Machine-learning estimates, not calculations

R-3c Ni3C(01-12) on I4/mcm Zr2Ni(110) | ML-estimated r²SCAN+rVV10 | work of separation: 4.98 J m-2
CeO2 (110)–Ca (001) interface | ML-estimated r²SCAN+rVV10 (remark: this method failed a lab check: a work of adhesion's change between two substrates) | work of separation: 2.2 J m-2
SiO2 (10-10) [P3221] covered by NbPd3 (101) [I4/mmm] | ML-estimated r²SCAN+rVV10 (remark: this method failed a lab check: work of separation) | work of separation: 3.22 J m-2
La2TiO5 (001) [Pnma] covered by SnO (001) [P4/nmm] | ML-estimated r²SCAN+rVV10 | work of separation: 0.54 J m-2
Ga2O3 (10-11) [R-3c] covered by Zr3AlN (010) [Cmcm] | ML-estimated r²SCAN+rVV10 (remark: this method failed a lab check: work of separation) | work of separation: 3.85 J m-2
β-silicon nitride-structured Si3N4 (10−10)–Fe (110) interface | ML-estimated r²SCAN+rVV10 (remark: this method failed its lab check) | work of separation: 3.14 J m-2
LiI (100) [Fm-3m] covered by C (0001) [P63/mmc] | ML-estimated r²SCAN+rVV10 (remark: this method failed a lab check: work of separation) | work of separation: 0.22 J m-2
TmTl (110) [Pm-3m] covered by Cs (110) [Im-3m] | ML-estimated r²SCAN+rVV10 | work of separation: 0.65 J m-2
NaO (0001) [P-62m] covered by Ti2N (110) [P42/mnm] | ML-estimated r²SCAN+rVV10 (remark: this method failed a lab check: work of separation) | work of separation: 2.49 J m-2
Al-terminated Nb2AlC (0001)–Pb (111) interface | ML-estimated r²SCAN+rVV10 (remark: this method has passed no lab check, and failed one on pairs that react) | work of separation: 1.59 J m-2
Nb2C (100) [Pnma] covered by Fe (110) [Im-3m] | ML-estimated r²SCAN+rVV10 | work of separation: 3.39 J m-2
Im-3m Nb(110) on P4132 Ta3Al2C(110) | ML-estimated r²SCAN+rVV10 | work of separation: 4 J m-2
SrHg (111) [Pm-3m] covered by NbB2 (0001) [P6/mmm] | ML-estimated r²SCAN+rVV10 | work of separation: 2.42 J m-2
R-3 ZnTiO3(0001) on P63mc CdSe(0001)A | ML-estimated r²SCAN+rVV10 | work of separation: 0.71 J m-2
MgSc2S4 (100) [Fd-3m] covered by CdCN2 (01-12) [R-3m] | ML-estimated r²SCAN+rVV10 | work of separation: 0.56 J m-2
PdGa (111) [P213] covered by V3Sn (111) [Pm-3n] | ML-estimated r²SCAN+rVV10 | work of separation: 4.28 J m-2
Cmcm Hf3AlN(001) on R3m GeTe(11-20) | ML-estimated r²SCAN+rVV10 (remark: this method failed a lab check: work of separation) | work of separation: 2.14 J m-2
Ni2B (112)–W (110) interface | ML-estimated r²SCAN+rVV10 (remark: this method has passed no lab check, and failed one on pairs that react) | work of separation: 5.1 J m-2
GeSe (100) [Pnma] covered by NbSb2 (10-1) [C2/m] | ML-estimated r²SCAN+rVV10 (remark: this method failed a lab check: work of separation) | work of separation: 0.47 J m-2
Fm-3m TiC(100) on R-3m Bi2GeTe4(0001) | ML-estimated r²SCAN+rVV10 (remark: this method failed a lab check: work of separation) | work of separation: 0.42 J m-2
ZnTe (111)A [F-43m] covered by SrZn2As2 (0001) [P-3m1] | ML-estimated r²SCAN+rVV10 | work of separation: 0.75 J m-2
Cr2O3 (0001) [R-3c] covered by Tb (0001) [P63/mmc] | ML-estimated r²SCAN+rVV10 (remark: this method failed a lab check: work of separation) | work of separation: 3.42 J m-2
ZnSnF6 (01-12) [R-3] covered by AlN (11-20) [P63mc] | ML-estimated r²SCAN+rVV10 | work of separation: 2.38 J m-2
F-43m LiZnN(110) on Fd-3m Ge(111) | ML-estimated r²SCAN+rVV10 | work of separation: 1.56 J m-2